Surrogate-model predictions

With ML-r²SCAN+rVV10, we obtain for cubic LaAlO3(110) deposited on Ca3AsN(100) a separation work of 1.11 J m⁻².
Calculations on LaMg(100) deposited on Ru(10-10) with ML-r²SCAN+rVV10 yield a separation work of 3.65 J m⁻².
With ML-r²SCAN+rVV10, we obtain for LiZn(100) deposited on Ge(100) (remark: this method failed a lab check: work of separation) a separation work of 1.81 J m⁻².
With ML-r²SCAN+rVV10, we obtain for Cmcm TaB(010) on P63mc GaN(10-10) (remark: this method failed a lab check: work of separation) a separation work of 3.62 J m⁻².
With ML-r²SCAN+rVV10, we obtain for MgTe2O5(001) deposited on Cu2SiS3(010) a separation work of 0.68 J m⁻².
With ML-r²SCAN+rVV10, we obtain for Pm-3m AuZn(111) on I4/m Zr5Te4(100) a separation work of 1.13 J m⁻².
Calculations on hexagonal YSi2(10-11) deposited on BaS3(101) with ML-r²SCAN+rVV10 (remark: this method failed a lab check: work of separation) yield a separation work of 0.96 J m⁻².
With ML-r²SCAN+rVV10, we obtain for P4/mmm FePd(101) on C2/m Ga4GeO8(20-1) (remark: this method failed a lab check: work of separation) a separation work of 0.77 J m⁻².
With ML-r²SCAN+rVV10, we obtain for CaO(100) deposited on Ba3SiO5(110) a separation work of 0.89 J m⁻².
Calculations on Pbcn CaNb2O6(100) on Fd-3m Ge(110) with ML-r²SCAN+rVV10 yield a separation work of 0.52 J m⁻².
Calculations on MoSi2(101) deposited on Ni3C(10-14) with ML-r²SCAN+rVV10 yield a separation work of 4.59 J m⁻².
Calculations on P63/mmc NiSb(10-10) on Fm-3m Ag(110) with ML-r²SCAN+rVV10 yield a separation work of 1.74 J m⁻².
Calculations on the N-terminated ε-Fe2N-type Ta2N(0001)/La(001) interface with ML-r²SCAN+rVV10 (remark: this method has passed no lab check, and failed one on pairs that react) yield an ideal work of separation (W_sep) of 3.03 J m⁻².
With ML-r²SCAN+rVV10, we obtain for Cmcm BaPd(010) on P21/m Ta2Se3(10-1) a separation work of 0.97 J m⁻².
With ML-r²SCAN+rVV10, we obtain for the Ga2O3(100) (β-gallia type)/Zr(0001) interface (remark: this method failed a lab check: a work of adhesion's change between two substrates) an ideal work of separation (W_sep) of 2.15 J m⁻².
Calculations on BaB2Se6(001) deposited on ScF3(110) with ML-r²SCAN+rVV10 yield a separation work of 0.5 J m⁻².